Estimated by a model fitted to DFT

a WSi$_2$ (110)/MgPd (100) junction was studied in surrogate r2SCAN+rVV10, where its work of separation W$_{sep}$ equals 3.3 J/m².

Within surrogate r2SCAN+rVV10, a Li (110)/LiAlSi (110) junction (remark: this method failed a lab check: work of separation) is found to have a work of separation W$_{sep}$ of 1.4 J/m².

YVO$_4$ (100) covered by Ca (001) was studied in surrogate r2SCAN+rVV10 (remark: this method failed a lab check: a work of adhesion's change between two substrates), where its work of separation W$_{sep}$ equals 1.5 J/m².

Within surrogate r2SCAN+rVV10, P-62m Pd2Si(11-21) on P63/mmc Ti(10-10) is found to have a work of separation W$_{sep}$ of 4.2 J/m².

an IrO$_2$ (110)/VB (010) junction was studied in surrogate r2SCAN+rVV10, where its work of separation W$_{sep}$ equals 4.6 J/m².

Within surrogate r2SCAN+rVV10, NbN (001) covered by Co (0001) (remark: this method has passed no lab check, and failed one on pairs that react) is found to have a work of separation W$_{sep}$ of 3.1 J/m².

P-3m1 NiTe2(0001) on Cmce Ga(100) was studied in surrogate r2SCAN+rVV10, where its work of separation W$_{sep}$ equals 0.7 J/m².

a Pt$_2$Si (100)/ZrRh$_3$ (100) junction was studied in surrogate r2SCAN+rVV10, where its work of separation W$_{sep}$ equals 4 J/m².

a Ge$_2$ON$_2$ (010)/Ar (110) junction was studied in surrogate r2SCAN+rVV10, where its work of separation W$_{sep}$ equals 0.1 J/m².

Li(110) on Sc2O3(110) (bixbyite structure) was studied in surrogate r2SCAN+rVV10 (remark: this method failed a lab check: a work of adhesion's change between two substrates), where its work of separation W$_{sep}$ equals 1.2 J/m².

a PbSe (100)/Ba$_2$BiSbO$_6$ (01-12) junction was studied in surrogate r2SCAN+rVV10, where its work of separation W$_{sep}$ equals 0.6 J/m².

a FeSn (10-10)/Nb$_2$GaC (0001) junction was studied in surrogate r2SCAN+rVV10, where its work of separation W$_{sep}$ equals 3.6 J/m².

a Li$_3$NbO$_4$ (100)/Pb$_2$OClF (010) junction was studied in surrogate r2SCAN+rVV10, where its work of separation W$_{sep}$ equals 0.3 J/m².

Al3Sc(111) on Al2O3(01−12) (corundum structure) was studied in surrogate r2SCAN+rVV10 (remark: this method failed a lab check: a work of adhesion's change between two substrates), where its work of separation W$_{sep}$ equals 1.3 J/m².

Within surrogate r2SCAN+rVV10, Fm-3m Au(111) on P-4m2 Si3Ge(112) [diamond structure (110)] (remark: this method failed a lab check: work of separation) is found to have a work of separation W$_{sep}$ of 2.3 J/m².

Within surrogate r2SCAN+rVV10, Pnma Cr3C2(001) on Pnma SrNbO3(010) is found to have a work of separation W$_{sep}$ of 3.5 J/m².

a Sr$_3$As$_4$ (110)/SrHfO$_3$ (010) junction was studied in surrogate r2SCAN+rVV10, where its work of separation W$_{sep}$ equals 1 J/m².

a Si (100)/AcOCl (001) junction was studied in surrogate r2SCAN+rVV10, where its work of separation W$_{sep}$ equals 0.5 J/m².

Within surrogate r2SCAN+rVV10, a ThNi$_2$ (0001)/A15 W (111) junction is found to have a work of separation W$_{sep}$ of 5.9 J/m².

a Ti$_2$N (110)/Cu (111) junction was studied in surrogate r2SCAN+rVV10, where its work of separation W$_{sep}$ equals 3.5 J/m².

a ZrRh$_3$ (100)/V$_2$GaC (0001) junction was studied in surrogate r2SCAN+rVV10, where its work of separation W$_{sep}$ equals 5.6 J/m².

Within surrogate r2SCAN+rVV10, P63/mmc Ti(10-10) on P63mc CdSe(10-10) (remark: this method failed a lab check: work of separation) is found to have a work of separation W$_{sep}$ of 2.2 J/m².

a Ti$_3$InN (111)/MgPd (111) junction was studied in surrogate r2SCAN+rVV10, where its work of separation W$_{sep}$ equals 3.1 J/m².

Within surrogate r2SCAN+rVV10, Hf(0001) on AlF3(10−10) (rhombohedral trifluoride structure) (remark: this method failed a lab check: a work of adhesion's change between two substrates) is found to have a work of separation W$_{sep}$ of 1.7 J/m².

Within surrogate r2SCAN+rVV10, a V$_8$N (100)/cubic HfO$_2$ (111) junction (remark: this method failed a lab check: work of separation) is found to have a work of separation W$_{sep}$ of 2.4 J/m².

a Hf (10-10)/YPtSb (100) junction was studied in surrogate r2SCAN+rVV10 (remark: this method failed a lab check: work of separation), where its work of separation W$_{sep}$ equals 2.6 J/m².

YF$_3$ (001) covered by Sc (0001) was studied in surrogate r2SCAN+rVV10 (remark: this method failed a lab check: a work of adhesion's change between two substrates), where its work of separation W$_{sep}$ equals 1.4 J/m².

Within surrogate r2SCAN+rVV10, a Ta (111)/VIr$_3$ (111) junction is found to have a work of separation W$_{sep}$ of 5 J/m².

a HoHg (100)/MgCN$_2$ (11-20) junction was studied in surrogate r2SCAN+rVV10 (remark: this method failed a lab check: work of separation), where its work of separation W$_{sep}$ equals 1.4 J/m².

Within surrogate r2SCAN+rVV10, a Si (110)/NaCl (100) junction is found to have a work of separation W$_{sep}$ of 0.2 J/m².

Within surrogate r2SCAN+rVV10, a Cr$_3$Si (110)/MoP (10-10) junction is found to have a work of separation W$_{sep}$ of 4.3 J/m².

Within surrogate r2SCAN+rVV10, a Ru$_2$Si (010)/Hf$_3$Te$_2$ (001) junction is found to have a work of separation W$_{sep}$ of 1.2 J/m².